A fitted model's guesses for possibly hypothetical materials (not first-principles results)

Compound; Space group; Method; Estimated VBM–CBM gap [eV]
RbNbSi3S9; P-6c2, No. 188; ML-DFT-HSE06; 1.82
Si2B11P; P-421m, No. 113; ML-HSEsol; 2.50